Estimated by a model fitted to DFT

According to estimated HSE06, the first-neighbour pair formed by N at an interstitial site and one N atom in place of a host O atom in monoclinic HfO2 (remark: shallow levels aren't counted) has a transition level above valence band (+2/+1) of 2.11 eV.
According to estimated HSE06, Li in place of one Al atom beside F in place of one O atom in alpha-Al2O3 (remark: shallow levels aren't counted) has a transition level above valence band (+2/+1) of 0.31 eV.